Crystal  Space group  Theory  Estimated band gap [eV]
Ga8Si  P2/c  ML-r²SCAN  0.00
FrTi3Zr4N8  R-3m  ML-r²SCAN+rVV10  0.00
Cr-Rh-Ir compound Cr3Rh3Ir2  Immm  ML-r²SCAN  0.00
ScZr5Ru4  I41/a  ML-r²SCAN  0.00